Estimates for ideal, clean interfaces

a film of TiSi2 (010) (Fddd) on TiSe (10-10) (P63/mmc) was studied in ML-r2SCAN+rVV10, where its W_sep equals 1.77 J m-2.
Within ML-r2SCAN+rVV10, Fddd TiSi2(010) on C2/m CoGe(110) is found to have a W_sep of 3.62 J m-2.